- Mg₂InN (space group Cmcm), V_N⁰ defect, nitrogen chemical potential at its upper limit: ML-DFT (r2SCAN) unrelaxed formation energy E_f 2.71 eV